A machine-learned model estimated all of the following values to approximate the stated functional; they are not calculations or measurements. Some random noise has been added.

In ML-estimated hybrid DFT (HSE06), the total binding energy (energy released on assembling the neutral cluster from isolated neutral defects) associated with a vacancy decorated with two P and two B on adjacent substitutional sites in diamond-cubic germanium (No. 227) is 3.0 eV.
The predicted total binding energy (energy released on assembling the neutral cluster from isolated neutral defects) for the dopant-decorated vacancy CInV in Si, using ML-estimated hybrid DFT (HSE06), is 2.6 eV.
This section concerns the complex formed by Ag on a lattice site and the Au interstitial (Ag$_{\mathrm{Ge}}$–Au$_{\mathrm{i}}$) in α-germanium, whose E$_{bind}$ (positive if bound) for neutral pair from neutral constituents in ML-estimated hybrid DFT (HSE06) is 1.2 eV.
Within ML-estimated hybrid DFT (HSE06), the binding energy (positive if they attract) (between neutral defects) for a defect pair of Be incorporated on the Ge sublattice and Mn in an interstitial position (Be_Ge–Mn_i) in zincblende SiGe (alloy with ordered site occupancy) comes to about 2.2 eV.
[ML-estimated hybrid DFT (HSE06)] The binding energy (neutral pair from neutral constituents, energy cost of separating the pair) for the C(Si)–Fe(i) complex in zincblende Si0.5Ge0.5 (#216, an ordered alloy) is 0.62 eV.
Density functional theory with ML-estimated hybrid DFT (HSE06) puts the pair binding energy (neutral defects, energy released on pairing) for a substitutional Be atom next to an interstitial vanadium atom in diamond-cubic germanium (Fd-3m) at 1.7 eV.
